{"formula": "GaAs0.8125P0.1875–GaAs0.5P0.5 heterointerface, (001) orientation, at the in-plane lattice constant of GaAs", "xc": "ML-HSE06 with spin–orbit coupling", "remark": "this method failed a lab check", "conduction band lineup (GaAs0.5P0.5 measured from GaAs0.8125P0.1875) [eV]": 0.17}
{"formula": "monoclinic Bi2ScY3O9", "sg": "Pm", "xc": "ML-r²SCAN", "static dielectric constant ε0": 18.4}
{"formula": "Ti5Si3 (10-10)/CeO2 (110)", "xc": "ML-r2SCAN+rVV10 with HSE06 band edges", "remark": "this method failed a lab check", "n-type Schottky barrier height [eV]": 0.67}
{"formula": "ML WS2 in contact with In (101)", "xc": "ML-r2SCAN+rVV10", "unrelaxed separation energy per unit area [J m-2]": 0.40}
{"formula": "TcTe2Br2", "sg": "Cmcm", "xc": "ML-HSE06", "estimated energy band gap [eV]": 1.30}
{"formula": "monolayer WSe2 on NiSi2(110)", "xc": "ML-r2SCAN+rVV10 with HSE06 band edges", "remark": "this method failed a lab check", "n-type Schottky barrier height [eV]": 1.22}
{"formula": "germanium-tellurium-sulfur glass (14 at.% Ge, 53 at.% Te and 33 at.% S)", "xc": "ML-r2SCAN+rVV10", "remark": "a learned potential made the glass", "formation energy [eV/atom]": -0.03}
{"formula": "BaNiO3 (11-20) with a LaN (100) overlayer", "xc": "ML-r2SCAN+rVV10", "remark": "this method failed a lab check", "ideal work of separation (W_sep) [J m-2]": 1.27}
{"formula": "ML GeSe in contact with HfTe2", "xc": "ML-r2SCAN+rVV10", "unrelaxed separation energy per unit area [J m-2]": 0.31}
{"formula": "V (100)/cubic C (110)", "xc": "ML-r2SCAN+rVV10 with HSE06 band edges", "remark": "this method failed a lab check", "n-type Schottky barrier height [eV]": 4.25}
{"formula": "orthorhombic Ba2Ac6Mg20Ge3Au9", "sg": "Ibam", "xc": "ML-r²SCAN", "formation enthalpy [eV/atom]": -0.54}
{"formula": "BiSc0.5In0.5O3/LaInO3 on Ba0.5Pb0.5Hf0.75Sn0.25O3(001)", "xc": "an ML model of a dielectric-dependent hybrid with spin–orbit coupling", "remark": "this method failed a lab check", "valence band lineup (BiSc0.5In0.5O3 measured from LaInO3) [eV]": 0.62}
{"formula": "amorphous Si80La20 oxynitride with 36% N", "xc": "ML-r²SCAN", "remark": "a learned potential made the glass", "formation energy [eV/atom]": -2.34}
{"formula": "Al20.2Si16.5O63.3 glass", "xc": "an ML model of a learned potential", "density [g/cm3]": 2.53}
{"formula": "cubic ZnRuMnV", "sg": "F-43m", "xc": "ML-r²SCAN", "shear modulus [GPa]": 61}
{"formula": "OsRu–a-HfO2 interface", "xc": "ML-r²SCAN", "remark": "a learned potential made the glass", "unrelaxed interfacial separation energy per unit area [J m-2]": 2.16}
{"formula": "CaBr2·2H2O", "sg": "Pbcn", "xc": "ML-r2SCAN+rVV10", "effective hole mass [mₑ]": 2.42}
{"formula": "Zr23La15.3O46.8N14.8 glass", "xc": "ML-r2SCAN with HSE06's shift", "remark": "a learned potential made the glass; this method failed a lab check", "estimated optical band gap Eg from the Tauc plot [eV]": 3.49}
{"formula": "P19.5Si10.5O69.9 glass", "xc": "ML-r2SCAN+rVV10", "remark": "a learned potential made the glass", "density [g/cm3]": 2.45}
{"formula": "LaNbO4", "sg": "Cmc21", "xc": "ML-HSE06", "estimated energy band gap [eV]": 4.48}
{"formula": "InSbS3 (001) with a CaF2 (110) overlayer", "xc": "ML-r2SCAN+rVV10", "remark": "this method failed a lab check", "ideal work of separation (W_sep) [J m-2]": 0.28}
{"formula": "Mo(110) on PtCoO2(11−20) (delafossite structure)", "xc": "ML-r2SCAN+rVV10", "remark": "this method failed a lab check", "separation work [J m-2]": 3.90}
{"formula": "rhombohedral MnNiF6", "sg": "R-3", "case": "at a temperature of 300 K", "xc": "ML-r2SCAN+U", "lattice thermal conductivity κl in the absence of isotopic disorder [W/(m·K)]": 10.0}
{"formula": "orthorhombic Zr9Li2C6O6", "sg": "Imm2", "xc": "ML-r²SCAN", "intraband plasma frequency [eV]": 3.24}